A fitted model's guesses (not first-principles results):

| Crystal | Symmetry | System | Theory | Remark | Result |
|---|---|---|---|---|---|
| KRbThTe4Pb | P21 | - | ML-r²SCAN+rVV10 | - | estimated band gap 1.69 eV |
| Zr5Se4 | I4/m | - | ML-DFT (r2SCAN) | without LO-TO splitting | highest zone-center phonon 241 cm⁻¹ |
| amorphous Zr0.83Si0.11Hf0.06Ox | - | - | ML-r²SCAN+rVV10 | a learned potential made the glass | formation energy -3.59 eV/atom |
| MnIn6 | Cmcm | - | ML-DFT (r2SCAN) | - | plasma frequency 4.09 eV |
| In3Ge3Te2S4 | P-31m | - | ML-DFT (r2SCAN) | - | bulk modulus 23.4 GPa |
| LuRuMo | Pnma | (101) surface | ML-DFT (r2SCAN) | - | work function 3.13 eV |
| Fe4Sn | I4/m | - | ML-DFT (r2SCAN) | - | shear modulus 52 GPa |
| SrRh2ZnAl | I-4m2 | neutral vacant Al site (VAl), Al-rich | ML-DFT (r2SCAN) | - | formation energy 2.89 eV |